According to ML-r²SCAN, Ac1 K1 Mg6 S6 Te2 in P-3m1 has a formation energy from the elements of -1.62 eV/atom.
According to an ML model of the study of adsorption in HSE06 (starting from r²SCAN's structures), the (10-1) surface of Ba7 Ga10 In1 in C2/m has a hybrid-DFT (HSE06) adsorption energy for *C of 3.25 eV.